At the ML-r2SCAN with HSE06 band edges level, an iron-for-zinc substitution (FeZn) in AlZn2PN4 [Pmn21] (remark: further charges may be stable) shows a (1+/0) thermodynamic transition level above the valence band edge of 1.72 eV.

According to ML-r2SCAN with HSE06 band edges, a chlorine-for-oxygen substitution (ClO) in PbSi2O6 [C2/c] (remark: further charges may be stable) has a (1+/0) thermodynamic transition level above the valence band edge of 2.80 eV.

According to ML-HSE06, interstitial zinc (Zn_i) in Sc2ZnO4 [Cmcm] (remark: further charges may be stable) has a (1+/0) thermodynamic transition level above the valence band edge of 4.19 eV.

At the ML-r2SCAN+rVV10 with HSE06 band edges level, a vanadium-for-zinc substitution in Zn4CdTe4S [Imm2] (remark: further charges may be stable) shows a (1+/0) thermodynamic transition level above the valence band edge of 0.82 eV.

At the ML-HSE06 level, interstitial fluorine (F_i) in SrAs2F12 [P-1] (remark: further charges may be stable) shows a (1+/0) thermodynamic transition level above the valence band edge of 1.54 eV.

At the ML-r2SCAN with HSE06 band edges level, F on O's site in LiCuCO3 [P21/c] (remark: further charges may be stable) shows a (1+/0) thermodynamic transition level above the valence band edge of 0.85 eV.

At the ML-r2SCAN with HSE06 band edges level, As on Se's site in Ba2B4Se13 [P21/c] (remark: further charges may be stable) shows a (1+/0) thermodynamic transition level above the valence band edge of 0.38 eV.

According to ML-HSE06, a lanthanum-for-barium substitution (LaBa) in Ba2MgB2O6 [R-3m] (remark: further charges may be stable) has a (1+/0) thermodynamic transition level above the valence band edge of 5.40 eV.

At the ML-HSE06 level, an oxygen-for-phosphorus substitution (OP) in In5Ba2P5 [Pnma] (remark: further charges may be stable) shows a (1+/0) thermodynamic transition level above the valence band edge of 0.51 eV.

According to ML-HSE06, interstitial Sr in SrEuSn [Pnma] (remark: further charges may be stable) has a (1+/0) thermodynamic transition level above the valence band edge of 0.67 eV.

At the ML-DD-RSH-CAM level, a fluorine-for-oxygen substitution (F_O) in αII-vanadium oxyphosphate (remark: further charges may be stable) shows a (1+/0) thermodynamic transition level above the valence band edge of 1.84 eV.

At the ML-r2SCAN with HSE06 band edges level, a nitrogen-for-oxygen substitution (NO) in Al2Ca3Si3O12 [Ia-3d] (remark: further charges may be stable) shows a (1+/0) thermodynamic transition level above the valence band edge of 1.72 eV.

According to ML-r2SCAN+rVV10 with HSE06 band edges, a tellurium antisite on the zinc site (TeZn) in ZnCa3Te4 [I-42m] (remark: further charges may be stable) has a (1+/0) thermodynamic transition level above the valence band edge of 0.65 eV.

According to ML-HSE06, interstitial hydrogen (H_i) in ordered Cd0.5Zn0.5O [Pna21] (remark: further charges may be stable) has a (1+/0) thermodynamic transition level above the valence band edge of 1.60 eV.

According to ML-r2SCAN with HSE06 band edges, an antimony-for-tin substitution (SbSn) in chalcopyrite SnBeP2 (remark: further charges may be stable) has a (1+/0) thermodynamic transition level above the valence band edge of 1.27 eV.

According to ML-r2SCAN with HSE06 band edges, F on O's site in Na4CrSbO6 [C2] (remark: further charges may be stable) has a (1+/0) thermodynamic transition level above the valence band edge of 3.31 eV.

According to ML-HSE06, an indium-for-gallium substitution (InGa) in AlGaO3 [C2/m] (remark: further charges may be stable) has a (1+/0) thermodynamic transition level above the valence band edge of 0.58 eV.

According to ML-HSE06, a sulfur antisite on the arsenic site (SAs) in Al2CuAsS2 [I-4m2] (remark: further charges may be stable) has a (1+/0) thermodynamic transition level above the valence band edge of 1.87 eV.

At the ML-r2SCAN with HSE06 band edges level, an oxygen vacancy defect (VO) in C24H23NO5S [P1] (remark: further charges may be stable) shows a (1+/0) thermodynamic transition level above the valence band edge of 0.27 eV.

According to ML-HSE06, N on Ba's site in Ba5Ge2N6 [C2/c] (remark: further charges may be stable) has a (1+/0) thermodynamic transition level above the valence band edge of 1.05 eV.

At the ML-r2SCAN with HSE06 band edges level, a gallium-for-silicon substitution (GaSi) in CdBeSi2P4 [I-4] (remark: further charges may be stable) shows a (1+/0) thermodynamic transition level above the valence band edge of 0.10 eV.

At the ML-r2SCAN with HSE06 band edges level, a europium-for-strontium substitution (EuSr) in ZnSr2N2 [I4/mmm] (remark: further charges may be stable) shows a (1+/0) thermodynamic transition level above the valence band edge of 0.98 eV.

According to ML-DD-RSH-CAM, Ba on Rb's site in RbNaLaNbO5 [P4/nmm] (remark: further charges may be stable) has a (1+/0) thermodynamic transition level above the valence band edge of 5.72 eV.

According to ML-DD-RSH-CAM, a tin-for-indium substitution (SnIn) in AlIn2Sb3 [I-4m2] (remark: further charges may be stable) has a (1+/0) thermodynamic transition level above the valence band edge of 1.03 eV.

At the ML-HSE06 level, a barium vacancy defect (VBa) in Ba4As2Te [Pnma] (remark: further charges may be stable) shows a (1+/0) thermodynamic transition level above the valence band edge of 0.24 eV.

According to ML-HSE06, a vanadium-for-lithium substitution in Li12Ge2S5 [R-3m] (remark: further charges may be stable) has a (1+/0) thermodynamic transition level above the valence band edge of 1.31 eV.

At the ML-r2SCAN with HSE06 band edges level, a lanthanum-for-mercury substitution (LaHg) in HgAg2GeS4 [Pc] (remark: further charges may be stable) shows a (1+/0) thermodynamic transition level above the valence band edge of 1.53 eV.

At the ML-r2SCAN with HSE06 band edges level, a rhenium-for-niobium substitution (ReNb) in columbite magnesium niobate (remark: further charges may be stable) shows a (1+/0) thermodynamic transition level above the valence band edge of 3.21 eV.

According to ML-HSE06, a strontium-for-barium substitution (SrBa) in BaKAsO4 [P1] (remark: further charges may be stable) has a (1+/0) thermodynamic transition level above the valence band edge of 0.89 eV.

According to ML-r2SCAN+rVV10 with HSE06 band edges, a bromine vacancy defect (VBr) in Ag3IBr2 [Imm2] (remark: further charges may be stable) has a (1+/0) thermodynamic transition level above the valence band edge of 1.26 eV.

At the ML-r2SCAN with HSE06 band edges level, an oxygen vacancy defect (VO) in CsRb2HoP2O8 [P-3m1] (remark: further charges may be stable; 4f levels left out) shows a (1+/0) thermodynamic transition level above the valence band edge of 2.47 eV.

At the ML-HSE06 level, interstitial In in YZnInTe3 [Pnma] (remark: further charges may be stable) shows a (1+/0) thermodynamic transition level above the valence band edge of 1.15 eV.